The following values are all machine-learning estimates of the named functional's results, rather than calculations or measurements. Some random noise has been added.

With estimated HSE, the binding energy (positive if they attract) (between neutral defects) for Ga on Si's site next to Se on Ge's site in zinc-blende SiGe (F-43m, an ordered alloy) is 1.94 eV.
Note that the estimated HSE complex binding energy for neutral defects (> 0 is attractive) for a pair made of interstitial Mn and a C substitutional in Ge is 1.8 eV.
Checked the estimated HSE E$_{bind}$ (energy cost of separating the pair) for neutral pair from neutral constituents for Li in an interstitial position complexed with a Cu substitutional on Ge in zinc-blende SiGe (chemically ordered alloy) and got 1.23 eV.
We consider a Ti–Cl defect pair (Ti(i)–Cl(i)) in germanium (Ge), for which the estimated HSE complex binding energy for neutral pair from neutral constituents (positive means attraction) is 0.6 eV.
Turning to the Zr–Sb complex (ZrGe–SbGe) in zinc-blende Si0.5Ge0.5 (ordered arrangement of the alloy atoms), the estimated HSE binding energy of the complex (positive means attraction) for neutral defects amounts to 0.98 eV.
Estimated complex binding energy (neutral pair from neutral constituents, energy cost of separating the pair) for the (Al_Si + Ru_Si) complex in diamond cubic Si (estimated HSE): 0.4 eV.
Estimated HSE puts the pairing energy for neutral defects (energy released on pairing) for an interstitial platinum atom adjacent to a cadmium atom occupying a germanium lattice site in zinc-blende Si₀.₅Ge₀.₅ (ordered alloy phase) at 2.0 eV.
Within the estimated HSE approximation, the pair binding energy for neutral pair from neutral constituents (positive if bound) for Co in an interstitial position adjacent to Nb in an interstitial position in Si (silicon) takes the value 1.23 eV.
Estimated HSE interstitial trapping energy (energy before capture minus energy after, neutral charge states throughout) for a dopant-vacancy complex of composition B3V in elemental silicon after capturing a single Cr interstitial: 3.1 eV.
For the total binding energy for a vacancy with three Te and one Al on neighbouring lattice sites in diamond cubic Si (remark: all defects neutral), the estimated HSE value is 9.4 eV.
Q: What is the estimated HSE binding energy (positive if they attract) (between neutral defects) for a nearest-neighbor Nb_{i}–Pd_{Si} pair in zinc blende Si0.5Ge0.5 (modeled as an ordered alloy)? A: about 2.2 eV.
In estimated HSE, the pairing energy (neutral defects, isolated defects minus complex) associated with Fe_Ge-Ru_i in zincblende SiGe (an ordered alloy) is 2.09 eV.
Within estimated HSE, the binding energy of the complex for neutral defects (positive = bound) for tungsten at a substitutional site adjacent to interstitial zirconium in diamond-cubic germanium comes to 2.0 eV.
For the Ga3V complex in diamond-cubic germanium (Fd-3m), we find the estimated HSE total binding energy (energy released on assembling the neutral cluster from isolated neutral defects) to be 1.7 eV.
The attachment energy (one extra neutral interstitial joining a neutral cluster, positive if bound) for the vacancy-dopant cluster Sb2V in Si with Mn at an interstitial site attached, according to estimated HSE, is about 3.07 eV.
The estimated HSE incremental interstitial binding energy for the complex formed when S at an interstitial site joins a vacancy decorated with one Ga on adjacent substitutional sites in Si (silicon) (remark: all defects neutral) is 5.8 eV.
Turning to the H interstitial attached to a monovacancy with four C substituted in its first shell in diamond cubic silicon, the estimated HSE interstitial trapping energy (energy before capture minus energy after, neutral charge states throughout) amounts to 3.4 eV.
As for the BiC2V cluster in diamond cubic Si, the cluster binding energy (isolated neutral vacancy and dopants minus the neutral cluster) with estimated HSE comes out at 3.0 eV.
